Rough figures, taken from calculations and perturbed at random.

For a system consisting of C on O's site next to Ge on Ga's site in beta-Ga2O3 (C2/m) (remark: C_O–Ge_Ga(+5) may not be converged; the host may rearrange around C_O–Ge_Ga(+5)), the approximate r²SCAN metastable transition level above valence band (+5/+4) is about 1.3 eV.
Density functional theory with approximate HSE puts the metastable transition level above valence band (-3/-4) for F on O's site next to Si on Hf's site in HfO2 (Pca21) (remark: some electrons of F_O–Si_Hf(-3) may be the host's own) at 5.92 eV.
Turning to N on O's site in rutile SnO2 (P42/mnm), the approximate r²SCAN metastable transition level above valence band (+2/+1) amounts to -0.84 eV.
Approximate r²SCAN predicts the metastable transition level above valence band (+1/0) for the (F_O–N_O) defect complex in m-hafnia to be 0.24 eV.
For the metastable transition level above valence band (0/-1) for the (H_i–O_i) defect complex in IGZO (InGaZnO4) (P2/m, ordered alloy), the approximate HSE value is about 1.25 eV.
Modelling the (As_Ge–V_Ge) defect complex in argutite (germania) (remark: the host may rearrange around As_Ge–v_Ge(0); As_Ge–v_Ge can rearrange into a lower defect) with approximate r²SCAN, one finds that the metastable transition level above valence band (0/-1) is 0.1 eV.
